Machine-learning estimates, not calculations

[estimated r²SCAN+rVV10] orthorhombic Ba2PdF6(100)/rock-salt MgO(100) junction: work of separation = 0.81 J/m²
[estimated r²SCAN+rVV10] hexagonal MoS2(0001)/trigonal ZrS2(0001) junction: work of separation = 0.29 J/m²
[estimated r²SCAN+rVV10] YPO4(100)/Pd(001) interface (remark: this method failed a lab check: a work of adhesion's change between two substrates): work of separation = 0.92 J/m²
[estimated r²SCAN+rVV10] Pm-3n W(100) on Pm-3m MgAu(110): work of separation = 3.14 J/m²
[estimated r²SCAN+rVV10] tetragonal TiAl3(001)/cubic NaCl(110) junction (remark: this method failed a lab check: work of separation): work of separation = 0.6 J/m²
[estimated r²SCAN+rVV10] cubic NaF(100)/chalcopyrite ZnSnSb2(100) junction: work of separation = 0.19 J/m²
[estimated r²SCAN+rVV10] tetragonal V3B2(201)/hexagonal WC(11-20) junction: work of separation = 4.98 J/m²
[estimated r²SCAN+rVV10] cubic Rb2Te(111)/antiperovskite Sr3BiN(110) junction: work of separation = 0.38 J/m²
[estimated r²SCAN+rVV10] hexagonal YB2(10-11)/cubic Ir(110) junction: work of separation = 4.47 J/m²
[estimated r²SCAN+rVV10] hexagonal Cd(10-10)/tetragonal Y2BiO2(103) junction: work of separation = 0.83 J/m²
[estimated r²SCAN+rVV10] tetragonal Ta3B2(100)/tetragonal AgGaS2(110) junction (remark: this method failed a lab check: work of separation): work of separation = 2.73 J/m²
[estimated r²SCAN+rVV10] Fm-3m NdSb(100) on P42/mnm IrO2(101): work of separation = 2.5 J/m²
[estimated r²SCAN+rVV10] R-3m Pt2Te3(0001) on P-6m2 MoP(0001): work of separation = 2.44 J/m²
[estimated r²SCAN+rVV10] tetragonal CuAu(001)/rhombohedral RbDyS2(10-11) junction (remark: this method failed a lab check: work of separation): work of separation = 1.17 J/m²
[estimated r²SCAN+rVV10] tetragonal YPO4(110)/4H SiC(10-10) junction: work of separation = 1.21 J/m²
[estimated r²SCAN+rVV10] Cmcm Hf3AlN(021) on Im-3m Fe(110): work of separation = 4.45 J/m²
[estimated r²SCAN+rVV10] cubic TbHg(100)/kesterite Cu2ZnGeTe4(100) junction (remark: this method failed a lab check: work of separation): work of separation = 2.29 J/m²
[estimated r²SCAN+rVV10] rock-salt PaN(111)/cubic PdCu3(110) junction: work of separation = 3.81 J/m²
[estimated r²SCAN+rVV10] cubic Mo3Ga(111)/CaFe2O4-type SrY2O4(100) junction (remark: this method failed a lab check: work of separation): work of separation = 1.67 J/m²
[estimated r²SCAN+rVV10] cubic ScAl3(110)/hexagonal MoS2(0001) junction (remark: this method failed a lab check: work of separation): work of separation = 0.93 J/m²
[estimated r²SCAN+rVV10] α-V2C(010)/fcc Au(100) junction: work of separation = 3.17 J/m²
[estimated r²SCAN+rVV10] SiO2(100) [P4_12_12]/tetragonal BaTe2(112) junction: work of separation = 1.82 J/m²
[estimated r²SCAN+rVV10] P21/c Bi2O3(010) on P-3m1 TiS2(0001): work of separation = 0.28 J/m²
[estimated r²SCAN+rVV10] trigonal MgBr2(0001)/monoclinic Ga2O3(100) junction: work of separation = 0.23 J/m²